Mo and Si on each other's sites in Mo2SiS2 in P21/m (charge: 0) was studied in ML-r²SCAN, where its formation energy of a close antisite pair equals 4.3 eV.
Within ML-r2SCAN+rVV10 with HSE06 band edges, orthorhombic YF3(010) on a rhombohedral GeSb2Te4(0001) substrate is found to have a ΔE_v (YF3 relative to GeSb2Te4) of -6.0 eV.
the Hf5VSi4(111) surface in P4/m was studied in ML-r²SCAN, where its electron work function equals 4.2 eV.
Within ML-HSE06 + SOC, the InxGa1−xAs (x = 0.125)/GaAs1−xPx (x = 0.375) heterojunction on In0.125Ga0.875As(001) (remark: this method failed a lab check) is found to have a ΔE_c (GaAs0.625P0.375 relative to In0.125Ga0.875As) of 0.3 eV.
Within ML-r2SCAN with HSE06's shift, non-crystalline Si22.8Ta7.3Ca3O66.9 (remark: a learned potential made the glass; this method failed a lab check) is found to have an estimated Tauc bandgap E_g of 5.3 eV.
Zn12Sn5C7N24 in P1 was studied in ML-r2SCAN+rVV10, where its incompressibility equals 109 GPa.
Within ML-r2SCAN+rVV10, the Hg2Be2Te3Se(100) surface in Cmm2 is found to have a valence band maximum below the vacuum level of 5.4 eV.
NiAl(110) in contact with TiSi(210) was studied in ML-r2SCAN+rVV10 (remark: this method failed a lab check), where its separation work equals 2.8 J m-2.
amorphous Sb86Y14 oxide was studied in ML-r²SCAN (remark: a learned potential made the glass), where its ΔE_f equals -2.0 eV/atom.
Within ML-HSE06, Sc7InO12 in F-43c is found to have an estimated E_gap of 5.4 eV.
Nb3MoRu in Cmcm was studied in ML-HSE06, where its estimated E_gap equals 0.0 eV.
Within ML-r2SCAN+rVV10, amorphous Sb44Zn29Ga27 oxide (remark: a learned potential made the glass) is found to have a Young's modulus of 100 GPa.
Within ML-r²SCAN, NiAs2 on AlN(0001) is found to have a γ_int of 2.2 J m-2.
the Cu(Li) alloy at 900 K was studied in ML-r²SCAN, where its free energy change per solute atom on segregation from the bulk to grain boundaries equals -0.2 eV.
Within ML-r2SCAN+rVV10, WSi2(110)/monolayer WS2 is found to have an unrelaxed work of adhesion of 0.7 J m-2.
Within ML-r2SCAN with HSE06 band edges, As on S's site in Ag7PS6 in P213 (remark: further charges may be stable) is found to have a (-1/0) level relative to the valence band maximum of 0.7 eV.